Learned estimates of DFT results for materials that may not exist (not first-principles results).

crystal & space group & functional & remark & result \\
\hline
triclinic MgBi$_{15}$Ge$_{16}$Si$_{31}$As & P1, no. 1 & ML-r²SCANh & - & predicted E$_{gap}$ 0.66 eV \\
interface between BaSb and a-HfSiO$_4$ & - & ML-r²SCAN & a learned potential made the glass & unrelaxed W$_{sep}$ 1.46 J/m2 \\
NaCa2TbTe4 & Pbcn & ML-r²SCAN+rVV10 & 4f levels left out & predicted E$_{gap}$ 1.61 eV \\
BeCu/O-terminated diamond(111) & - & ML-r²SCAN & - & interface energy E$_{int}$ -6.23 J/m2 \\